{"formula": "CaNi4O8", "sg": "R-3m", "xc": "ML-hybrid DFT (HSE06)", "electronic dielectric constant": 5.79}
{"formula": "ThGe (131) surface", "sg": "Cmcm, orthorhombic", "xc": "ML-r²SCAN+rVV10", "WF [eV]": 3.20}
{"formula": "Ba₂SnO₄(001) [I4/mmm]/LuNiSb(110) [F-43m] heterointerface", "xc": "ML-r²SCAN+rVV10 with HSE06 band edges", "VBO (Ba₂SnO₄ relative to LuNiSb) [eV]": -3.71}
{"formula": "PbZrO₃(001) [Pbam]/TiN(100) [Fm-3m] junction", "xc": "ML-r²SCAN+rVV10", "remark": "this method failed a lab check", "ideal work of separation [J/m^2]": 2.46}
{"formula": "AlSb–HgCdS (Hg content 6.25%) heterointerface grown on InP(001)", "xc": "ML-HSE06 + spin-orbit coupling", "remark": "this method failed a lab check", "VBO (AlSb relative to Hg₀.₀₆₂₅Cd₀.₉₃₇₅S) [eV]": 1.81}
{"formula": "SrSn–amorphous HfO₂ interface", "xc": "ML-DFT (r2SCAN)", "remark": "a learned potential made the glass", "W_sep (unrelaxed) [J/m^2]": 1.98}
{"formula": "HgMnTe₂ (112) surface", "sg": "P-4m2, tetragonal", "case": "from the bulk band edges", "xc": "ML-hybrid DFT (HSE06)", "ionization energy [eV]": 5.67}
{"formula": "Bi2GaIn", "sg": "P4/mmm", "case": "neutral Ga vacancy, Ga-rich", "xc": "ML-DFT (r2SCAN)", "E_f [eV]": -0.05}